Machine-learning estimates, not calculations

surrogate hybrid DFT (HSE06) run on monoclinic HfO2 in P21/c, N on O's site next to N on O's site finished: pair binding energy (energy released on pairing) for N_O× + N_O•• ⇌ (N_O-N_O)•• = 3.17 eV
surrogate hybrid DFT (HSE06) run on baddeleyite (zirconium dioxide), complex of Cr at an interstitial site and Al on the Zr site finished: pair binding energy (energy released on pairing) for Al_Zr′ + Crᵢ•• ⇌ (Al_Zr-Crᵢ)• = 1.36 eV
surrogate hybrid DFT (HSE06) run on gallium nitride, complex of a N vacancy and K on the Ga site finished: pair binding energy (energy released on pairing) for K_Ga× + V_N• ⇌ (K_Ga-V_N)• = 3.22 eV
ML-predicted hybrid DFT (HSE06) run on HfZrO4 in Pc, Si on Zr's site next to interstitial Fe, an ordered alloy finished: pair binding energy (energy released on pairing) for Si_Zr× + Feᵢ• ⇌ (Si_Zr-Feᵢ)• = 1.03 eV
ML-hybrid DFT (HSE06) run on α-quartz germania in P3₁21, complex of Zn on the Ge site and Mn on the Ge site finished: pair binding energy (energy released on pairing) for Mn_Ge× + Zn_Ge′′ ⇌ (Mn_Ge-Zn_Ge)′′ = 0.35 eV
ML-predicted hybrid DFT (HSE06) run on gallium arsenide, complex of Hf on the Ga site and Al on the Ga site finished: pair binding energy (energy released on pairing) for Al_Ga× + Hf_Ga• ⇌ (Al_Ga-Hf_Ga)• = -0.01 eV
ML-hybrid DFT (HSE06) run on monoclinic gallium(III) oxide, complex of interstitial O and interstitial Ga finished: pair binding energy (energy released on pairing) for Gaᵢ••• + Oᵢ′′ ⇌ (Gaᵢ-Oᵢ)• = 3.6 eV
estimated hybrid DFT (HSE06) run on β-silicon carbide, complex of S on the C site and P on the Si site finished: pair binding energy (energy released on pairing) for P_Si• + S_C•• + 2 e⁻ ⇌ (P_Si-S_C)• = -0.18 eV
ML-hybrid DFT (HSE06) run on aluminum nitride, complex of P on the Al site and Ba on the Al site finished: pair binding energy (energy released on pairing) for p-type limit, EF = Ev = -0.22 eV
estimated hybrid DFT (HSE06) run on hafnium silicate in I4₁/amd, complex of Co at an interstitial site and a Si vacancy finished: pair binding energy (energy released on pairing) for neutral pair from neutral constituents = 8.15 eV
surrogate hybrid DFT (HSE06) run on fluorite calcium fluoride, complex of interstitial F and Ta on the Ca site finished: pair binding energy (energy released on pairing) for neutral pair from neutral constituents = 6.71 eV
ML-hybrid DFT (HSE06) run on diamond cubic Si in Fd-3m, Te on Si's site next to interstitial vanadium (V, which isn't a vacancy) finished: pair binding energy (energy released on pairing) for Te_Si× + vanadiumᵢ× ⇌ (Te_Si-vanadiumᵢ)× = 0.98 eV